Crystal & Symmetry & Theory & Shear modulus G [GPa] \\
\hline
In$_3$Cd$_3$Sc$_3$SiGe$_2$N$_{12}$ & Pc & ML-r²SCAN+rVV10 & 63 \\
Mo16Cl21 & P-62m & ML-r²SCAN & 7.0 \\
IrCd$_2$ intermetallic & I4/mcm & ML-r²SCAN & 45.2 \\
magnesium vanadium oxide (Mg$_{11}$V$_2$O$_{16}$) & P$\bar{1}$ & ML-r²SCAN+U & 93 \\